ML-r²SCAN with HSE06 band edges predicts that Cr on Zr's site in CaZrGeO5 in P-1 (remark: further charges may be stable) has a (+1/0) charge transition level above the VBM of 1.86 eV.
ML-r²SCAN with HSE06 band edges gives a Si atom occupying a Ga lattice site (Si_{Ga}) in CuGaSe2 in #122 (remark: further charges may be stable) a (+1/0) charge transition level above the VBM of 1.37 eV.